Estimates, from a fitted model

For each compound: ML-estimated characteristic Debye temperature [K]; ML-estimated enthalpy of formation [eV per atom]
ClPd | 171, -0.47
NiZn13 | 330, -0.12
Li3Ru2AsO6 | 413, -1.63
CeSi7 | 465, -0.23
CaInNi2 | 269, -0.28
HfScMo2Au2 | 279, -0.40
LaTlIr4 (F-43m, #216) | 195, -0.34
Zn0.03Te0.97 | 153, -0.03
GdC3 | 356, -0.16
Mn2.66Rh5B1.6C0.4 | 362, -0.39
Cr0.5Ti0.5Pt3 (Pm-3m, #221) | 305, -0.49
Ce2P3Se9 (P-1, #2) | 184, -0.96
Fe0.74Co0.26V2O4 | 491, -2.27
LaAsRuN | 305, -1.07
BaEr2Zn3Te4Se3 | 197, -1.31
YbScAlNi2 | 283, -0.53